At the ML-r²SCAN level, GdFe2BiSe2O3 (I4/mmm) shows a minimum lattice thermal conductivity of 0.755 W/(m·K). According to ML-r²SCAN, Ti3Al2 (P4/mmm) has a r.m.s. Fermi speed of 2.59 ×10⁵ m/s. At the ML-r²SCAN level, CaPtGa4 (Cmcm) shows an absorptive part of the interband relative permittivity at 1.25 eV of 37.9. At the ML-r²SCAN level, Be6SiP4N (P65) (at 300 K) shows a C_V of 2.39 MJ/(m³ K).